Estimated by a model fitted to DFT

monoclinic HfO2, vacant O site immediately neighbouring a single N atom replacing O
functional: ML-HSE06
fixed-charge binding energy for N_O(-1) + v_O(-1) → N_O–v_O(-2): -0.17 eV

bixbyite In2O3 [Ia-3], single Al atom replacing In paired with K at a site normally held by In at nearest-neighbour distance
functional: ML-estimated HSE06
pair binding energy at total charge -2: 0.32 eV

SiC, N on interstitial sites [+2], 3C
functional: estimated r2SCAN
long-range migration barrier: 2.46 eV

silicon, Mn(i) in charge state +3
functional: estimated HSE06
migration barrier: 0.98 eV